These calculated values have been blurred a little, so none is exact.

In the approximate DFT-HSE06 description of diffusion of Ti-site Zr via Ti vacancies in TiO₂ (I4₁/amd, No. 141, anatase, q = -4) (remark: The r2SCAN search in 96 sites also met a path whose top is at only about 2.0 eV), the energy of the highest saddle point for an impurity jump is about 2.7 eV.
The value we adopt for the approximate HSE06 (VASP, unrelaxed, k points: 2) segregation energy ΔE_seg vs. bulk of a-Ti₀.₅₀(Si,Ge)0.50/Si₀.₅Ge₀.₅ contact sample no. 3 with Ga_Ge at film site no. 13 (8 Ti + 1 Si coordination) is about -0.36 eV.
Our approximate PBE0 estimate of the binding energy ((Cl(O)–Nb(Zr)) (q = +2) formed from Cl(O) (q = +1) + Nb(Zr) (q = +1), positive means attraction) for a substitutional Nb impurity at the Zr site paired with a substitutional Cl impurity at the O site (NbZr–ClO) in monoclinic ZrO₂ (P2₁/c, No. 14) is about -0.12 eV.
Our approximate r2SCAN+rVV10 with HSE06 band edges estimate of the CBM of the film relative to the substrate for a tetragonal Pb₂ZrTiO₆(110) [perovskite (100)]/tetragonal PbTiO₃(100) heterostructure is about 0.87 eV.
The approximate PBE0 prediction for the binding energy ((Be(Al)–Li(Al)) (q = 0) formed from Be(Al) (q = 0) + Li(Al) (q = 0), positive means attraction) of a substitutional Li impurity at the Al site paired with a substitutional Be impurity at the Al site (LiAl–BeAl) in wurtzite AlN is 0.4 eV.
For Ir(001) on BaO(001) (rock salt structure) (remark: this method failed a lab check: a work of adhesion's change between two substrates), the approximate r2SCAN+rVV10 W_sep is 1.36 J/m^2.
With the approximate r2SCAN+rVV10 with HSE06 band edges functional, the CBM of the top layer relative to the bottom layer for MoSi2N4 on MoTe2 works out to about 0.0 eV.
Going by approximate DFT-HSE06, the binding energy (neutral pair from neutral constituents, positive means attraction) for a C-on-Si antisite defect paired with a substitutional As impurity at the Si site (CSi–AsSi) in 4H-SiC should be 0.0 eV.
The value we adopt for the approximate DFT-HSE06 binding energy (p-type limit, EF = Ev, positive means attraction) of vanadium (V, which isn't a vacancy) on Si's site next to interstitial F in 4H-SiC (P63mc) is about 1.3 eV.
For MoSTe on phosphorene (remark: this method failed a lab check: barrier for holes), approximate r2SCAN+rVV10 with HSE06 band edges gives the VBM of the bottom layer relative to the top layer as -1.2 eV.
Approximate r2SCAN with HSE06 band edges | the CdZnTe₂(110)–Ca₂In interface (remark: this method failed its lab check) | electron Schottky barrier | about 0.06 eV
According to approximate DFT-HSE06, the energy of the highest saddle point for an impurity jump for diffusion of O-site N via O vacancies in SrTiO₃ (I4/mcm, No. 140, tetragonal, q = +1) (remark: The test that the top is a first-order saddle didn't settle) equals 0.8 eV.
In approximate DFT-r2SCAN, the migration barrier within the (0 0 1) plane associated with Sn diffusing interstitially in ZnO (P6₃mc, No. 186, wurtzite, q = +2) is 1.1 eV.
Q: What is the approximate DFT-r2SCAN migration barrier within the (0 0 1) plane for Ca diffusing interstitially in MoS₂ (P6₃/mmc, No. 194, bulk 2H, q = +2) (remark: r2SCAN's barrier changed by -0.28 eV from the smaller supercell to the larger, so it may not be converged in the cell's size)? A: 1.54 eV.
Our approximate r2SCAN+rVV10 with HSE06 band edges estimate of the CBM of the top layer relative to the bottom layer for GeSe on HgI2 is about 0.75 eV.
